Estimated by a model fitted to DFT

* Pm-3m FeNi3(110) on Fddd RuGa2(111): estimated r2SCAN+rVV10 (remark: this method failed a lab check: work of separation) work of separation 3.2 J/m²
* Ru(0001)–rock salt-type BaO(110) interface: estimated r2SCAN+rVV10 (remark: this method failed a lab check: a work of adhesion's change between two substrates) work of separation 1.25 J/m²
* NiGe(001)/ThP(100) interface: estimated r2SCAN+rVV10 work of separation 1.72 J/m²
* ZrPtGe(101)/ZrTe(11-20) interface: estimated r2SCAN+rVV10 work of separation 2.23 J/m²
* I4/mmm Sr2TiO4(001) on P-3m1 Pr2O2S(01-11): estimated r2SCAN+rVV10 work of separation 0.99 J/m²
* Fm-3m Ag(100) on R-3m Sr2NBr(0001): estimated r2SCAN+rVV10 (remark: this method failed a lab check: work of separation) work of separation 0.43 J/m²
* Fm-3m HfN(100) on I-42d ZnGeAs2(110): estimated r2SCAN+rVV10 (remark: this method failed a lab check: work of separation) work of separation 1.8 J/m²
* I41/amd WB(001) on C2/m As2Te3(001): estimated r2SCAN+rVV10 (remark: this method failed a lab check: work of separation) work of separation 1.44 J/m²
* Fm-3m LaH2(110) on Fm-3m Al(111): estimated r2SCAN+rVV10 work of separation 1.21 J/m²
* ZrS3(001)/MgWO4(110) interface: estimated r2SCAN+rVV10 work of separation 0.33 J/m²
* RhTe(10-10)/PdTe2(0001) interface: estimated r2SCAN+rVV10 work of separation 0.48 J/m²
* Ni(111) on TiO2-ended SrTiO3(001) (cubic perovskite structure): estimated r2SCAN+rVV10 (remark: this method failed a lab check: a work of adhesion's change between two substrates) work of separation 1.55 J/m²
* LaMg(111)/Ba2ZnAs2(010) interface: estimated r2SCAN+rVV10 (remark: this method failed a lab check: work of separation) work of separation 0.97 J/m²
* CeO2(110)/CaMoO4(001) interface: estimated r2SCAN+rVV10 work of separation 0.96 J/m²
* GaAs(100)/XeF2(101) interface: estimated r2SCAN+rVV10 work of separation 1.13 J/m²
* Cu(111)/Ag2MoO4(111) interface: estimated r2SCAN+rVV10 (remark: this method failed a lab check: work of separation) work of separation 1.19 J/m²
* In(101)/KMgH3(100) interface: estimated r2SCAN+rVV10 (remark: this method failed a lab check: work of separation) work of separation 0.39 J/m²
* P-3m1 PtSe2(0001) on Pm-3m ZrRu(110): estimated r2SCAN+rVV10 work of separation 2.25 J/m²
* Cr(111)/Cu2S(100) interface: estimated r2SCAN+rVV10 (remark: this method failed a lab check: work of separation) work of separation 2.47 J/m²
* Ni3Sn4(20-1)/Mn2Au(001) interface: estimated r2SCAN+rVV10 work of separation 2.78 J/m²
* TiSi2(111) (Fddd)/Ru(10-10) interface: estimated r2SCAN+rVV10 work of separation 4.74 J/m²
* Pm-3m TiTc(100) on F-43m TbNiSb(110): estimated r2SCAN+rVV10 (remark: this method failed a lab check: work of separation) work of separation 3.4 J/m²
* Fddd TiGe2(010) on Fd-3m C(111): estimated r2SCAN+rVV10 (remark: this method failed a lab check: work of separation) work of separation 4.54 J/m²
* R-3m B(01-12) on Pm-3m Ca3BiN(100): estimated r2SCAN+rVV10 work of separation 2.08 J/m²